ML-r²SCAN gives cubic ordered MgTe0.5Se0.5 [F-43m, cubic] (remark: without LO-TO splitting) a top optical phonon of 289 cm-1.